* AlO$_{6}$ScY$_{2}$(010) surface in P2$_{1}$/c: ML-r²SCAN surface energy 1.6 J/m2